Machine-learning estimates, not calculations

ML-estimated r2SCAN+rVV10 run on K(110) on NiSi(210) (MnP structure) (remark: this method has passed no lab check, and failed one on pairs that react) finished: W_sep = 1.45 J/m²
ML-estimated r2SCAN+rVV10 run on cubic indium phosphide (110) on an orthorhombic AlO2H(100) substrate finished: W_sep = 0.6 J/m²
ML-estimated r2SCAN+rVV10 run on monoclinic Pt3Si(11-1) on a hexagonal tantalum disilicide (10-10) substrate finished: W_sep = 3.9 J/m²
ML-estimated r2SCAN+rVV10 run on orthorhombic ditungsten carbide (010) on a bcc lithium(100) substrate finished: W_sep = 3.01 J/m²
ML-estimated r2SCAN+rVV10 run on tetragonal cobalt distannide (110) on a cubic niobium carbide (100) substrate finished: W_sep = 1.14 J/m²
ML-estimated r2SCAN+rVV10 run on hexagonal rhenium(0001) on a rhombohedral RbHoS2(0001) substrate (remark: this method failed a lab check: work of separation) finished: W_sep = 0.38 J/m²
ML-estimated r2SCAN+rVV10 run on tetragonal PdHg(101) on a cubic HfW2(110) substrate finished: W_sep = 3.48 J/m²
ML-estimated r2SCAN+rVV10 run on cubic cobalt disilicide (111) on a tetragonal Mo5Ge3(110) substrate finished: W_sep = 3.49 J/m²
ML-estimated r2SCAN+rVV10 run on pyrite-type palladium diarsenide (110) on a monoclinic titanium trisulfide (001) substrate (remark: this method failed a lab check: work of separation) finished: W_sep = 0.42 J/m²
ML-estimated r2SCAN+rVV10 run on orthorhombic phosphorus(010) on an orthorhombic strontium stannate (001) substrate finished: W_sep = 0.63 J/m²
ML-estimated r2SCAN+rVV10 run on CsCl-type TmTl(111) on a L21 Co2FeAl(111) substrate finished: W_sep = 3.31 J/m²
ML-estimated r2SCAN+rVV10 run on rhombohedral zinc metagermanate (0001) on an orthorhombic barium bromide (001) substrate finished: W_sep = 0.9 J/m²